crystal, space group, system, method, remark, formation energy at the VBM for charge state 0 [eV]
Sn2RuNiTa2, "I-42d, tetragonal", "Ru monovacancy (VRu), in the growth that favours it most", ML-r²SCAN with HSE06 band edges, further charges may be stable, 2.58
SrSe, "Fm-3m, cubic", "C on the Se site (CSe), in the growth that favours it most", ML-r²SCAN+rVV10 with HSE06 band edges, further charges may be stable, 2.95
Rb2Zn5P4, Cmcm, "Zn on P's site, in the growth that favours it most", ML-r²SCAN+rVV10 with HSE06 band edges, further charges may be stable, 1.82
Ca6GeO8, "Fm-3m, cubic", "interstitial Ge (Ge_i), in the growth that favours it most", ML-r²SCAN with HSE06 band edges, further charges may be stable, 3.78